A fitted model's guesses for materials that may not exist (not simulated directly):

crystal; symmetry; theory; remark; highest phonon wavenumber at q = 0 (without LO–TO splitting) [cm⁻¹]
Hg2SO4; C2221; ML-r2SCAN; without LO-TO splitting; 1183
CrPtS3; R-3; ML-r2SCAN+rVV10; without LO-TO splitting; 385
Cu2Nb3Tb3O14; R-3; ML-r2SCAN; without LO-TO splitting; 830
V2Co2O7; P21/c; ML-r2SCAN; without LO-TO splitting; 963